Q: What does ML-r2SCAN with HSE06 band edges give for Mg on In's site in MgIn2O4 in I-4m2 (remark: further charges may be stable)?
A: The transition level above valence band (0/-1) is 1.1 eV.